Estimates, from a fitted model

For each compound: ML-estimated band gap [electron volts]; ML-estimated enthalpy of formation [eV atom⁻¹]; ML-estimated Debye temperature Θ_D [kelvin]; ML-estimated indentation hardness [GPa]
Mg₂As₀.₈₂P₁.₁₈O₇ | 6.6 -2.6 620 6.9
NaYP2S5.25Se0.75 | 2.7 -1.1 250 2.15
Ca₉LaGe₃N₃ | 0.76 -1.0 390 4.64
Zn₀.₈₂₅Mg₀.₂₇₅Ga₁.₈Ge₀.₁O₄ | 4.6 -2.2 530 10.8
Na2.63Eu3.37GaAs4 | 0.8 -1.0 220 2.89
Ca1.88Ba0.12Sb | 0.70 -1.0 260 2.48
Y₂Se₃ (yttrium(III) selenide) | 2.2 -2.1 250 2.75
Rb₂HgSe₂(H₂O)₂ | 2.3 -0.9 160 0.93
Ce₁₅Br₈O₂₅ | 3.0 -3.5 340 5.2
KEuZn₃S₅ | 2.0 -1.4 260 2.45
RbFeP | 0.64 -0.49 240 2.91
LiCrCu₃S₄ | 1.4 -0.67 290 3.02
Na₄Cd(SnSe₃)₂ (#5) | 1.9 -0.9 190 1.49
Ir0.6365Sr0.0335S2 | 1.6 -0.49 360 9.3
Zn0.06Mg0.94TeS4 | 2.1 -0.54 240 1.61
K3Rh2P3S12 | 1.8 -0.76 220 1.71
Ba₀.₆₆Sn₀.₃₄Nb₂O₆ | 3.2 -2.9 410 6.1
In₄SnS₇ | 2.0 -0.67 230 1.88
Rb₄PbI₆ (#167) | 3.2 -1.4 100 0.370
EuH3 (P-3c1) | 2.0 -0.55 330 3.61
Co₀.₀₈Sn₀.₉₂O₂ (#136) | 3.5 -1.9 550 11.9
Y2HgS4 (Fd-3m) | 1.9 -1.8 230 2.50
HRhO₂ | 2.1 -1.0 510 10.9
In2Se2.4Te0.6 | 1.5 -0.59 170 1.60
Bi₀.₀₅Ru₀.₉₅O₂ (#194) | 0.43 -1.1 540 16.0
Tl2ReAgO7 | 1.9 -1.0 200 3.14
Ce₀.₈La₁.₂Se₃ | 1.2 -2.2 240 2.51
Cs₃SiTe₃ | 2.4 -1.0 110 0.90
NaSmP₀.₄As₁.₆S₆ | 2.2 -1.0 240 1.57
Sr3B4Pb2O11 | 4.1 -2.6 320 4.44
AgSc₂SbSe₄ | 1.0 -1.2 220 1.86
ScCoO₃ | 1.7 -2.6 620 14.2